ML-HSE06 hybrid DFT predicts that B at the Ge position in Al₄GeC₄ in No. 186 (remark: further charges may be stable) has a transition level above valence band (0/-1) of 0.28 eV.
ML-r2SCAN meta-GGA gives Y₅Ta₇Mn₇Si₁₃ in No. 148 a shear modulus of 97 GPa.
ML-r2SCAN meta-GGA gives the (130) CdHfN₂ surface in No. 26 a surface energy of 1.48 J/m².
ML-r²SCAN with HSE06 band edges gives I at the Se position in ordered Al₂CSe₀.₅S₀.₅ in No. 82 (remark: further charges may be stable) a transition level above valence band (+1/0) of 2.31 eV.
ML-r2SCAN meta-GGA predicts that Rh3Sn2Sb in P63/mmc has a resistivity at 300 K of 13.4 μΩ cm.
ML-r²SCAN+rVV10 gives Sn₁₈H₂₄N₆NiAu₄ in No. 5 a mean electron effective mass of 0.59 electron masses.
ML-r2SCAN meta-GGA gives the (310) K₄NpF₁₀ surface in No. 87 an ionization potential of 7.08 eV.
ML-HSE06 hybrid DFT predicts that Ca2PaInO8 in P2/m has a predicted band gap of 3.86 eV.
ML-r2SCAN meta-GGA gives the (110) MgSiBr₆ surface in No. 225 an ionization potential of 7.07 eV.
ML-r²SCAN with HSE06's shift gives non-crystalline Sn₄₀Lu₅Sb₂₀Te₃₅ (remark: a learned potential made the glass; this method failed a lab check) a predicted Tauc gap of 0.36 eV.
ML-r²SCAN+rVV10 gives monolayer TiS3 on Al(111) a unrelaxed work of separation of 1.41 J/m².
ML-r²SCAN+rVV10 gives LiNpClF4 in C2/m a shear modulus of 21.8 GPa.
ML-r²SCAN on a learned potential's paths gives Ga migration by the vacancy mechanism in Zr2Ti6Ga2B2N in P4mm (path: the easiest) a migration barrier of 1.86 eV.
ML-HSE06 hybrid DFT gives Ta₁₆S₃₁ in No. 160 a predicted band gap of 0.00 eV.
ML-r²SCAN+rVV10 gives a film of Fm3̄m Al(111) on P6₃/mmc AgAlO₂(101̄0) (remark: this method failed a lab check) a work of separation of 1.60 J/m².
ML-r2SCAN meta-GGA gives Nb₃Ta on a HfSiO₄ substrate (remark: a learned potential made the glass) a unrelaxed work of separation of 2.17 J/m².
ML-HSE06 hybrid DFT predicts that Te at the S position in CuScS₂ in No. 156 (remark: further charges may be stable) has a transition level above valence band (+1/0) of 0.01 eV.
ML-r²SCAN with hybrid band edges gives Sr₀.₉Hf₀.₁O₁.₁ deposited on Si₃Ge (remark: a learned potential made the glass; this method failed a lab check) an electron barrier of 1.17 eV.
an ML model of an optimally tuned hybrid with spin-orbit coupling predicts that K2TiB6 in Fm-3m has a predicted band gap of 1.14 eV.
ML-r2SCAN meta-GGA gives Sb7N in I4/m a bulk modulus of 29.1 GPa.
ML-r2SCAN meta-GGA gives LiMg₃H₃F₄ in No. 136 an electronic permittivity by r2SCAN of 2.40.
ML-r2SCAN meta-GGA predicts that Al2Cr3O12 in P21/c has an electronic permittivity by r2SCAN of 3.47.
ML-r²SCAN+rVV10 gives monolayer PtTe2 on Zr(0001) a unrelaxed work of separation of 2.17 J/m².
ML-r2SCAN meta-GGA gives the (111) surface of Ti3Ca3N in Fd-3m an adsorption energy of OH by r2SCAN of -2.91 eV.
ML-r²SCAN+rVV10 gives RbInTa₂S₇ in No. 5 a formation energy of -1.10 eV per atom.
ML-r2SCAN meta-GGA predicts that CaGe2O5 in C2/c (remark: without LO-TO splitting) has a highest zone-center phonon frequency of 865 cm⁻¹.
ML-r²SCAN with HSE06 band edges gives antisite O on the In sublattice in ScInAl₂O₆ in No. 164 (remark: further charges may be stable) a transition level above valence band (+1/0) of 1.19 eV.
ML-r²SCAN+rVV10 predicts that a film of Pbcn FeAl₃Si₂(001) on P6₃mc AlN(112̄0) (remark: this method failed a lab check) has a work of separation of 2.47 J/m².
ML-r²SCAN with hybrid band edges gives Pr₀.₈B₀.₂O₁.₅ deposited on InAlAs₂ (remark: a learned potential made the glass; this method failed a lab check; 4f levels left out) an electron barrier of 1.93 eV.
ML-r2SCAN meta-GGA gives Ga2W6Co3 in C2/m a predicted band gap of 0.00 eV.
ML-r²SCAN+rVV10 gives C₆H₁₃O₃PSe in No. 9 a mean electron effective mass of 3.7 electron masses.
an ML model of a dielectric-dependent hybrid with spin–orbit coupling predicts that the NaNbO₃/Sr₀.₅Ca₀.₅Hf₀.₅Sn₀.₅O₃ heterojunction grown on KTaO₃(001) (remark: this method failed a lab check) has an electron barrier from the first layer into the second of 2.97 eV.